About these data: all values are estimated by a machine-learned model of the named method and are neither calculated nor measured. Some random noise has been added.

Method: ML-r2SCAN; property: separation energy per unit area (after relaxation, impurity kept on the side that minimizes the energy); structure: W(110) deposited over C impurities at 3.7e14 cm⁻² on LaAlO3(11-20) (remark: not checked against measurements); value: 1.3 J/m^2.
The entry for Ag(001) deposited over 3.5e14 O atoms per square centimetre on TaSi2(11-21) (remark: not checked against measurements) records the ML-r2SCAN work of separation (relaxed separated slabs minus the joined interface, per unit area, with the impurity on its preferred side) as 0.98 J/m^2.
We report the ML-r²SCAN+rVV10 work of separation (relaxed separated slabs minus the joined interface, per unit area, with the impurity on its preferred side) for a film of W(110) on ZrC(110) with 1.1e15 B atoms per square centimetre at the interface (remark: this method has passed no lab check, and failed one on pairs that react) as about 4.4 J/m^2.
The ML-r²SCAN+rVV10 prediction for the relaxed work of adhesion of the CuAu(101)/YOF(0001) junction incorporating S at an areal density of 13.7 nm^-2 (remark: this method failed a lab check: a work of adhesion's change between two substrates) is 0.45 J/m^2.
Estimated relaxed work of adhesion for W(110)/TaN-terminated Ta2N(10-11) with 2.8e14 H atoms per square centimetre between film and substrate (remark: this method has passed no lab check, and failed one on pairs that react) (ML-r²SCAN+rVV10): about 3.69 J/m^2.
For the Cu(001)-on-ScB2(10-11) interface carrying 7.2 atoms/nm² of N (remark: this method has passed no lab check, and failed one on pairs that react), we find the ML-r²SCAN+rVV10 relaxed adhesion energy (work per area to split the interface, minimized over which surface keeps the impurity) to be 2.1 J/m^2.
The work of adhesion (energy per area to part the interface into relaxed surfaces, leaving the impurity where the energy is lower) obtained with ML-r²SCAN+rVV10 for the interface between In(101) and ZnO(11-20) containing a sheet density of 6.0e14 H atoms per cm² (remark: this method failed a lab check: a work of adhesion's change between two substrates) is 0.8 J/m^2.
For Sn(100) on Ni2B(101) with 0.88 ML of Cl between them (remark: this method has passed no lab check, and failed one on pairs that react), the impurity-modified work of separation expected from ML-r²SCAN+rVV10 is 0.99 J/m^2.
Next is YTaO4(010) coated with TiN(001), with 7.5 atoms of B per square nanometre at the boundary (remark: this method failed a lab check: a work of adhesion's change between two substrates), where ML-r²SCAN+rVV10 puts the interfacial work of separation at about 1.5 J/m^2.
For the relaxed work of separation (impurity left on the energetically preferred surface) for the Ga(010)/TaB(111) interface with C at 5.5 atoms per nm² (remark: not checked against measurements), the ML-r2SCAN value is 1.86 J/m^2.
For reference, the ML-r²SCAN+rVV10 relaxed separation work for a film of NiAl(110) on NiSi(111) with 5.3 Ti atoms per square nanometre at the interface (remark: this method has passed no lab check, and failed one on pairs that react) is 2.9 J/m^2.
Question: For In(101) on B-terminated Mo2B(001) with 7.6e14 Cr atoms per square centimetre where the two meet (remark: not checked against measurements), what is the work of adhesion (energy per area to part the interface into relaxed surfaces, leaving the impurity where the energy is lower) in ML-r2SCAN? Answer: 2.47 J/m^2.
ML-r²SCAN+rVV10 puts the work of adhesion (energy per area to part the interface into relaxed surfaces, leaving the impurity where the energy is lower) for the interface between CuAu(101) and Ta2Si(112) containing B impurities at 1.3e15 cm⁻² (remark: this method has passed no lab check, and failed one on pairs that react) at about 2.6 J/m^2.
Property: relaxed separation energy per unit area; system: Nb(110) on polar orthorhombic hafnia-type ZrO2(100) with 1.3e15 O atoms per square centimetre trapped beneath the film (remark: not checked against measurements); ML-r2SCAN value: 1.2 J/m^2.
Modelling Tl(0001) deposited over 4.5 atoms of B per square nanometre on OsB2(110) (remark: not checked against measurements) with ML-r2SCAN, one finds that the separation energy per unit area (after relaxation, impurity kept on the side that minimizes the energy) is 1.1 J/m^2.
